Predictions of a model fitted to DFT:

Compound; Space group; System; Functional; Remark; Result
LaTmSiO5; P-1; -; ML-r2SCAN, quasi-harmonic to first order; -; mean linear thermal expansion at 300 K by r2SCAN 7 10⁻⁶/K
Y2H3F; Pn-3m; (111) surface; ML-r2SCAN; -; work function 2.6 eV
AgS3ScSr; Cmcm; -; ML-r2SCAN; -; electronic permittivity by r2SCAN 6.7
CoPt9Ti2; Cmce; -; an ML model of the bands' velocities (r2SCAN, with PBEsol's spin-orbit correction); -; plasma energy in r2SCAN 3.0 eV
PbSe; Pnma; Pb vacancy; ML-r2SCAN+rVV10 with HSE06 band edges; further charges may be stable; transition level above valence band (0/-1) 0.1 eV
Au3Fe7O12; P63/mcm; -; ML-r2SCAN+U; -; bulk modulus 157 GPa
MgZnTc2P4; P2221; -; an ML model of an optimally tuned hybrid with spin-orbit coupling; -; estimated band gap 0.8 eV
junction between AlAs1−xSbx (x = 0.875) and InxAl1−xSb (x = 0.0625), coherently strained to (001)-oriented GaSb; -; -; ML-HSE06 + SOC; this method failed a lab check; hole barrier from the first layer into the second -0.1 eV
Ir2La2Zn(1 0 3) slab; Immm; -; ML-PBEsol; -; surface energy 1.1 J/m²
31.9Al2O3–46.4TiO2–13Y2O3–8.7SiO2 glass (mol%); -; -; ML-r2SCAN; a learned potential made the glass; estimated gap with tail states 3.3 eV
Fd-3m Si(100)/Pbcm TlF(001), lattice match 3; -; -; ML-r2SCAN+rVV10; this method failed a lab check; work of separation 1.0 J/m²
LaHfPO6; P312; at 300 K; ML-r2SCAN; -; isotopically pure lattice thermal conductivity 4 W/(m K)
Cr4La3Pt4(0 1 3) slab; Immm; -; ML-r2SCAN; -; work function 3.3 eV
amorphous Si52Ga36W12 oxide; -; -; ML-r2SCAN+rVV10; a learned potential made the glass; density 3.5 g/cm³
As4Cd2SiSn; I-4; antisite tin on the silicon sublattice, in the growth limit that most favours this defect; ML-r2SCAN with HSE06 band edges; further charges may be stable; formation energy with Fermi level in mid gap 0.0 eV
As28H2InIr21Rh23; P4mm; -; ML-r2SCAN+rVV10; -; shear modulus 89 GPa
Sc3Si3Zn; C2/m; -; ML-r2SCAN; -; shear modulus 70 GPa
Ge3N6NbTa2(3 1 -2) slab; C2/m; -; ML-r2SCAN; -; work function 4.0 eV
Al3Mo21Si46Zn2; P1; -; ML-HSE06; -; estimated band gap 0.0 eV
Cr3MnNb6O24Te2; P1; -; ML-r2SCAN+U; -; mean electron mass 8 electron masses
I2Nd2Sn; R-3m; -; ML-r2SCAN; 4f levels left out; estimated band gap 0.2 eV
Cu2F14GaTa; R-3; -; ML-r2SCAN+rVV10; -; hole mass 14 m_e
Mg2Ni2Ge3; C2/m; -; ML-r2SCAN; -; shear modulus 43 GPa
NbSc2Si6(0 1 0) slab; C222; -; ML-r2SCAN; -; work function 3.6 eV
junction between In0.25Ga0.75As0.125Sb0.875 and In0.9375Al0.0625As0.4375P0.5625, coherently strained to (001)-oriented ZnTe; -; -; ML-HSE06 + SOC; this method failed a lab check; hole barrier from the first layer into the second 0.8 eV
As2BaIrRh; I-4m2; -; ML-r2SCAN; -; shear modulus 39 GPa
Sb17As18Se65 glass; -; -; ML-r2SCAN+rVV10; a learned potential made the glass; Young's modulus 17 GPa
Si0.8Ti0.2O1.455N0.364 glass; -; -; ML-r2SCAN; a learned potential made the glass; formation energy -2.5 eV/atom
FeGe2Tm; P-1; neutral iron vacancy, Fe-rich conditions; ML-r2SCAN; -; defect formation energy 0.2 eV
Lu3O6Y; R-3; oxygen vacancy; ML-DD-RSH-CAM; further charges may be stable; transition level above valence band (0/-1) 6.8 eV
Rb3Zn2SbF12; Pna21; -; ML-r2SCAN; without LO-TO splitting; top optical phonon 624 cm⁻¹
Pnma GeSe(001)/P6/mmm TiB2(10-11); -; -; ML-r2SCAN+rVV10; this method failed a lab check; work of separation 1.5 J/m²